Estimated by a model fitted to DFT

| compound | method | remark | work of separation W_sep [J m⁻²] |
|---|---|---|---|
| R-3 Mo3Te4(01-12) on F-43m CuI(110) | ML-predicted r2SCAN+rVV10 | this method failed a lab check: work of separation | 0.36 |
| Mo₅Ge₃(110) [I4/mcm]/Ta₂N(11-2-1) [P-31m] | ML-predicted r2SCAN+rVV10 | - | 3.83 |
| ScPd₃(100) [Pm-3m]/MgAl₂O₄(100) [Fd-3m] | ML-predicted r2SCAN+rVV10 | this method failed a lab check: work of separation | 2.61 |
| Ti₃O(10-10) [P-31c]/Co(110) [Fm-3m] | ML-predicted r2SCAN+rVV10 | - | 4.94 |
| HfRu(100) [Pm-3m]/LaRh₂(100) [Fd-3m] | ML-predicted r2SCAN+rVV10 | - | 4.53 |
| TaIr₃(111) [Pm-3m]/CuAu₃(100) [Pm-3m] | ML-predicted r2SCAN+rVV10 | - | 3.84 |
| Zn(0001)/TaB(101) (CrB structure) interface | ML-predicted r2SCAN+rVV10 | this method has passed no lab check, and failed one on pairs that react | 2.67 |
| Mn₃Ga(001) [I4/mmm]/TmTl(111) [Pm-3m] | ML-predicted r2SCAN+rVV10 | - | 2.33 |
| TaN(11-20) [P-62m]/MnO₂(100) [P4₂/mnm] | ML-predicted r2SCAN+rVV10 | this method failed a lab check: work of separation | 2.3 |
| P4/mmm MnPd(101) on P-43m Cu3NbSe4(110) | ML-predicted r2SCAN+rVV10 | this method failed a lab check: work of separation | 1.55 |
| Nb₃S₄(11-20) [P6₃/m]/ZnSe(110) [F-43m] | ML-predicted r2SCAN+rVV10 | this method failed a lab check: work of separation | 0.32 |
| VH₂(110) [Fm-3m]/RbSmS₂(0001) [R-3m] | ML-predicted r2SCAN+rVV10 | this method failed a lab check: work of separation | 0.25 |
| NbPd₃(112) [I4/mmm]/La(0001) [P6₃/mmc] | ML-predicted r2SCAN+rVV10 | - | 3.03 |
| Si(110) [Fd-3m]/Si₃Ge(110) [P-4m2] [diamond structure (100)] | ML-predicted r2SCAN+rVV10 | - | 2.71 |
| V₂C(111) [Pbcn]/BaAg₅(10-10) [P6/mmm] | ML-predicted r2SCAN+rVV10 | - | 2.36 |
| NaI(100) [Fm-3m]/BiOF(001) [P4/nmm] | ML-predicted r2SCAN+rVV10 | - | 0.36 |
| P4/mbm Nb3Si2(100) on Fm-3m RbBr(110) | ML-predicted r2SCAN+rVV10 | this method failed a lab check: work of separation | 0.88 |
| Au(100) [Fm-3m]/PdHg(101) [P4/mmm] | ML-predicted r2SCAN+rVV10 | - | 2.32 |
| WC(10-10) [P-6m2]/ScGe₂(021) [Cmcm] | ML-predicted r2SCAN+rVV10 | - | 2.68 |
| Cmcm YGe(001) on C2/c Ta6S(100) | ML-predicted r2SCAN+rVV10 | - | 2.26 |
| Fm-3m TaC(100) on Pca21 HfO2(100) | ML-predicted r2SCAN+rVV10 | this method failed a lab check: work of separation | 1.91 |
| ZrO₂(101) [P4₂/nmc]/MgCl₂(0001) [P-3m1] | ML-predicted r2SCAN+rVV10 | - | 0.34 |
| SrMg₂Sb₂(0001) [P-3m1]/Ac₂O₃(0001) [P-3m1] | ML-predicted r2SCAN+rVV10 | - | 0.95 |
| Mo(100) [Im-3m]/CuSe₂(101) [Pnnm] | ML-predicted r2SCAN+rVV10 | - | 4.62 |
| AlF₃(0001) [R-3c]/RbHoSe₂(10-14) [R-3m] | ML-predicted r2SCAN+rVV10 | - | 0.57 |
| CaTiO₃(100) [Pnma]/ZnSnF₆(01-12) [R-3] | ML-predicted r2SCAN+rVV10 | - | 1.08 |
| Nb₂B₃(010) [Cmcm]/NaI(100) [Fm-3m] | ML-predicted r2SCAN+rVV10 | this method failed a lab check: work of separation | 0.69 |
| Co₂MnSi(111) [Fm-3m]/Rh₂P(111) [Fm-3m] | ML-predicted r2SCAN+rVV10 | - | 4.25 |
| Fm-3m Pt(111) on Pnma Pt2Ge3(100) | ML-predicted r2SCAN+rVV10 | - | 3.66 |
| CoGe(110) [C2/m]/Ac₂O₃(0001) [P-3m1] | ML-predicted r2SCAN+rVV10 | this method failed a lab check: work of separation | 1.35 |
| TiSb₂(110) [I4/mcm]/SiO₂(101) [P4₁2₁2] | ML-predicted r2SCAN+rVV10 | this method failed a lab check: work of separation | 2.13 |
| HfSe₂(0001) [P-3m1]/CaF₂(111) [Fm-3m] | ML-predicted r2SCAN+rVV10 | - | 0.31 |